Estimates for ideal, clean interfaces

Formula; Functional; Remark; Work of separation [J/m²]
molybdenum(111) [Im-3m] deposited on ZrNi3(0001) [P63/mmc]; ML-estimated r2SCAN+rVV10; -; 3.88
BaPd(010) [Cmcm] deposited on AgScO2(01-12) [R-3m]; ML-estimated r2SCAN+rVV10; this method failed a lab check: work of separation; 0.83